Values estimated by a neural network for real and hypothetical materials (not calculations)

When Ti3Pt3GeSn2 in No. 189 is calculated with ML-r²SCAN, the unscreened plasma energy (minimum over polarisation directions) is 1.28 eV.
We ran ML-r²SCAN+rVV10 shifted to the HSE06 gap on Tl2SrCdCl6 in No. 148 and found that its estimated blueshift of the absorption onset from the bandgap is 0.132 eV.
We ran ML-r²SCAN on CeAu3Ga2 in No. 123 and found that its largest principal value of ωp is 5.29 eV.
When amorphous Sn–Ge–In–Zn–O (10.4 at.% Sn, 10.1 at.% Ge, 9.7 at.% In, 7.1 at.% Zn and 62.7 at.% O) is calculated with ML-r²SCAN+rVV10 (remark: a learned potential made the glass), the average cation CN is 5.18.